## non-crystalline silicon boron tantalum oxide (B/(Si+B+Ta) = 0.27, Ta/(Si+B+Ta) = 0.21)
ML-r2SCAN+rVV10 results
remark: a learned potential made the glass
Young's modulus: 55 GPa

## Pt₄Ni₂₈Ga₇La₁₀(010) surface in Fmm2
ML-r²SCAN results
γ_surf: 1.39 J/m^2

## Fe₃ZnO₆(001) surface in Cmmm, from the bulk band edges
ML-HSE06 results
valence band maximum below the vacuum level: 6.65 eV

## a-Ni-Si-Ta (32 at.% Si and 14 at.% Ta, balance Ni)
ML-r²SCAN results
remark: a learned potential made the glass
mass per unit volume: 9.09 g cm⁻³

## ZrTaIr in P4/nmm
ML-r²SCAN results
ħω_p: 4.69 eV

## crystalline MoScN2 on amorphous ZrO2
ML-r²SCAN results
remark: a learned potential made the glass; this method failed a lab check
eWF: 3.66 eV

## IrTe₂ contact to ML MoSSe (Se side down)
ML-r2SCAN+rVV10 with HSE06 band edges results
remark: this method failed a lab check
Ec − EF at the interface: 1.16 eV

## BiLaO₃ in P2₁/m, T = 300 K
ML-r²SCAN results
phonon thermal conductivity of the isotopically pure crystal: 3.4 W m⁻¹ K⁻¹